Surrogate-model predictions

We ran ML-estimated r²SCAN+rVV10 on a film of ScB2(11-20) (P6/mmm) on MoP2(111) (Cmc21) and found that its work of separation is 3 J m-2. We ran ML-estimated r²SCAN+rVV10 on Cmcm Pd3S(001) on R-3m KPrO2(0001) (remark: this method failed a lab check: work of separation) and found that its work of separation is 0.7 J m-2. We ran ML-estimated r²SCAN+rVV10 on a film of VNi3(112) (I4/mmm) on Ta2Ni(110) (I4/mcm) and found that its work of separation is 5.7 J m-2. We ran ML-estimated r²SCAN+rVV10 on Ir(111) on calcite-type MgCO3(10−14) (remark: this method failed a lab check: a work of adhesion's change between two substrates) and found that its work of separation is 0.6 J m-2. We ran ML-estimated r²SCAN+rVV10 on a film of SrUO4(01-12) (R-3m) on SrTiN2(001) (P4/nmm) and found that its work of separation is 1 J m-2. When a film of Co2Al9(001) (P21/c) on CuAl(001) (C2/m) is calculated with ML-estimated r²SCAN+rVV10, the work of separation is 3.1 J m-2. When a film of Mg(0001) (P63/mmc) on Pd(110) (Fm-3m) is calculated with ML-estimated r²SCAN+rVV10, the work of separation is 3.8 J m-2. We ran ML-estimated r²SCAN+rVV10 on Cr(110) on rutile-type ZnF2(110) (remark: this method failed a lab check: a work of adhesion's change between two substrates) and found that its work of separation is 1.2 J m-2. We ran ML-estimated r²SCAN+rVV10 on a film of MgPd(111) (Pm-3m) on SrGeTeO6(11-22) (P312) (remark: this method failed a lab check: work of separation) and found that its work of separation is 2.2 J m-2. When Rh(001) on rock salt-type ScN(001) is calculated with ML-estimated r²SCAN+rVV10 (remark: this method failed its lab check), the work of separation is 2.6 J m-2. We ran ML-estimated r²SCAN+rVV10 on a film of In(110) (I4/mmm) on Ga2Te5(100) (I4/m) (remark: this method failed a lab check: work of separation) and found that its work of separation is 0.4 J m-2. We ran ML-estimated r²SCAN+rVV10 on a film of NbB2(0001) (P6/mmm) on SiS2(100) (Ibam) (remark: this method failed a lab check: work of separation) and found that its work of separation is 2.2 J m-2. We ran ML-estimated r²SCAN+rVV10 on a film of MoTe2(0001) (P63/mmc) on MgPSe3(0001) (R-3) and found that its work of separation is 0.3 J m-2. We ran ML-estimated r²SCAN+rVV10 on a film of CoSi(100) (P213) on VB2(10-12) (P6/mmm) and found that its work of separation is 4 J m-2. When a film of ZrC(100) (Fm-3m) on ScTaO4(110) (P2/c) is calculated with ML-estimated r²SCAN+rVV10 (remark: this method failed a lab check: work of separation), the work of separation is 1.4 J m-2. When a film of V2GaC(10-10) (P63/mmc) on Ba2ZnBi2(110) (Ibam) is calculated with ML-estimated r²SCAN+rVV10 (remark: this method failed a lab check: work of separation), the work of separation is 0.8 J m-2. We ran ML-estimated r²SCAN+rVV10 on Pbcn W2C(101) on Pm-3n V3Sn(111) and found that its work of separation is 5.6 J m-2. When Ag(001) on YB2(10−11) (aluminium diboride structure) is calculated with ML-estimated r²SCAN+rVV10 (remark: this method has passed no lab check, and failed one on pairs that react), the work of separation is 2 J m-2. When a film of HoAs(100) (Fm-3m) on PbTiO3(100) (P4mm) is calculated with ML-estimated r²SCAN+rVV10 (remark: this method failed a lab check: work of separation), the work of separation is 2 J m-2. When Pm-3m ThTe(111) on P21/c MoO2(100) is calculated with ML-estimated r²SCAN+rVV10, the work of separation is 2.8 J m-2. When a film of Mo5Si3(110) (I4/mcm) on Zr(0001) (P63/mmc) is calculated with ML-estimated r²SCAN+rVV10, the work of separation is 4.1 J m-2. When a film of Cu3NbSe4(110) (P-43m) on LaFeO3(100) (Pnma) is calculated with ML-estimated r²SCAN+rVV10, the work of separation is 0.9 J m-2. When a film of KErS2(10-14) (R-3m) on Rb2Se(110) (Fm-3m) is calculated with ML-estimated r²SCAN+rVV10, the work of separation is 0.4 J m-2. When a film of Mo(100) (Im-3m) on Cu2CdGeTe4(110) (I-42m) is calculated with ML-estimated r²SCAN+rVV10 (remark: this method failed a lab check: work of separation), the work of separation is 3.1 J m-2.